Machine-learning estimates, not calculations

ML-estimated r2SCAN+rVV10 gives AlGaN2(010) [wurtzite (10-10)] on top of TeO3(10-11) an ideal work of separation (W_sep) of 2.4 J/m2. ML-estimated r2SCAN+rVV10 predicts that NaHoS2(10-14) on top of BaSnO3(100) has an ideal work of separation (W_sep) of 1.9 J/m2.